# Values estimated by a neural network for known or invented materials (not first-principles results)

YV2 (I41/amd) / ML-DFT (r2SCAN) / lead of parallel spins over the best other order -93 meV per magnetic atom
Cs3Sr2UTe6 (C2/m, #12) / ML-r2SCAN+rVV10 / lead of parallel spins over the best other order -5 meV per magnetic atom
Rb2NaSrCaY3Mn4O16 (P2_1/m, #11) / ML-DFT (r2SCAN) / lead of parallel spins over the best other order -14 meV per magnetic atom
Mn3FeB16 (P2/m, #10) / ML-DFT (r2SCAN) / lead of parallel spins over the best other order -7 meV per magnetic atom